| Formula | Symmetry | Theory | Bulk modulus K [GPa] |
|---|---|---|---|
| Li2ZnBr4 | Pnma, no. 62 | ML-r2SCAN meta-GGA | 20.6 |
| ZnCr2In2Ag2S8 | C2/m | ML-r²SCAN+rVV10 | 83 |